Estimates for ideal, clean interfaces

[ML-predicted r²SCAN+rVV10] cubic YMg (100) on top of hexagonal Ru (10-11): work of separation = 3.61 J/m²
[ML-predicted r²SCAN+rVV10] cubic Laves phase YPt2 (110) on top of post-perovskite CaPtO3 (110) (remark: this method failed a lab check: work of separation): work of separation = 4.63 J/m²